Estimated by a model fitted to DFT

| Crystal | Space group | Case | Theory | Remark | Result |
|---|---|---|---|---|---|
| wurtzite AlN | P63mc | As_Al-P_N complex | ML-HSE06 | shallow levels aren't counted | transition level below conduction band (+2/+1) 2.55 eV |
| hafnon, HfSiO4 | - | first-neighbour pair formed by a vacancy left by a missing Si atom and the Ga-on-Hf substitution | surrogate HSE06 | - | binding energy (Fermi level at the conduction band's bottom) -2.31 eV |
| monoclinic HfO2 | - | extra, interstitial copper atom beside aluminum replacing a hafnium atom | estimated HSE06 | shallow levels aren't counted | E(0/-2) − E_VBM 5.15 eV |
| α-quartz SiO2 | - | 1NN complex of Ga substituting for Si with the Be_Si substitutional defect | ML-predicted HSE06 | shallow levels aren't counted | -1/-2 level relative to the VBM 3.21 eV |
| wurtzite GaN | P63mc | nearest-neighbor pair of a vacant Ga site and a vacancy on the Ga site | ML-predicted HSE06 | - | energy released by the reaction v_Ga(-1) + v_Ga(0) → v_Ga–v_Ga(-1) 1.04 eV |
| rhombohedral LaAlO3 | - | In_Al-N_i complex | surrogate HSE06 | shallow levels aren't counted | transition level above valence band (+4/+3) 0.04 eV |
| wurtzite ZnO | P63mc | Si on the Zn sublattice and Cr at an interstitial site on neighbouring sites | ML-estimated HSE06 | - | complex binding energy, Si_Zn(+2) + Cr_i(+3) → Si_Zn–Cr_i(+5) -2.22 eV |
| bixbyite In2O3 | Ia-3 | substitutional P on the In sublattice paired with S in place of one O atom | ML-predicted HSE06 | shallow levels aren't counted | +2/0 level, VBM-referenced 2.39 eV |
| rutile TiO2 | - | nearest-neighbor pair of Na substituting for Ti and a Ge atom occupying a Ti site | ML-HSE06 | shallow levels aren't counted | -1/-3 level relative to the VBM 0.88 eV |
| silicon | - | Cu on Si's site next to P on Si's site | ML-predicted HSE06 | - | binding energy (positive if they attract) (Fermi level at the valence band's top) 0.57 eV |
| tungstenite (WS2) | P63/mmc | C on S's site next to Ti on W's site | estimated HSE06 | - | equilibrium binding energy at the conduction band's bottom -1.15 eV |
| 4H-SiC | - | nearest-neighbor pair of a Na_i interstitial and substitutional scandium on the silicon sublattice | surrogate HSE06 | - | binding energy at E_F = the conduction band's bottom 0.8 eV |
| β-Ga2O3 | - | zirconium atom occupying a gallium site paired with a chromium atom at an interstitial site | surrogate HSE06 | - | energy released by the reaction Zr_Ga(+1) + Cr_i(+2) → Zr_Ga–Cr_i(+3) -0.79 eV |
| MgO | Fm-3m | Na_Mg substitution beside Hf in place of one Mg atom | estimated HSE06 | - | charge-conserving binding energy for Hf_Mg(+2) + Na_Mg(-1) → Hf_Mg–Na_Mg(+1) 0.9 eV |
| α-quartz GeO2 | P3121 | complex of manganese substituting for germanium and substitutional yttrium on the germanium sublattice | ML-estimated HSE06 | - | binding energy of the pair in charge state +1 0.8 eV |
| zinc-blende GaSb | - | nearest-neighbor pair of N on the Sb site and substitutional La on the Ga sublattice | ML-HSE06 | - | binding energy (positive if they attract) (La_Ga(0) + N_Sb(0) → La_Ga–N_Sb(0)) 0.81 eV |
| In0.5Ga0.5As, with In and Ga in alternate (001) planes (the real alloy is mostly random) | - | Hf substituting for Ga beside F replacing an As atom | estimated HSE06 | - | binding energy (positive if they attract) (F_As(0) + Hf_Ga(+1) + 2 e⁻ → F_As–Hf_Ga(-1)) 0.8 eV |
| litharge-type SnO | - | F on O's site next to La on Sn's site | ML-predicted HSE06 | shallow levels aren't counted | E_C − ε(+2/0) 0.48 eV |
| zinc-blende InP | F-43m | nearest-neighbour pair of one C atom in place of a host P atom and Ag at a site normally held by In | ML-estimated HSE06 | - | binding energy (positive if they attract) (Ag_In(0) + C_P(-1) → Ag_In–C_P(-1)) 0.18 eV |
| cubic diamond (C) | - | Cu_i interstitial beside a Ge_C substitution | surrogate HSE06 | - | binding energy (Fermi level at the valence band's top) -0.01 eV |
| zinc-blende ZnS | - | extra Cr atom between lattice sites immediately neighbouring a single Co interstitial | estimated HSE06 | - | reaction energy gain for Co_i(+1) + Cr_i(+1) → Co_i–Cr_i(+2) -0.11 eV |
| monoclinic ZrO2 | - | Lu_Zr-N_i pair | ML-predicted HSE06 | - | Fermi-level-dependent binding energy at the host's own trapped hole's level 0.6 eV |
| bulk hexagonal BN | - | Sn on B's site next to Ti on B's site | surrogate HSE06 | - | binding energy when E_F lies at mid-gap 0.41 eV |
| Ge | Fd-3m | Ru migration by the interstitial mechanism, diamond-cubic, charge +2 | surrogate r2SCAN | - | hopping barrier for long-range diffusion 0.84 eV |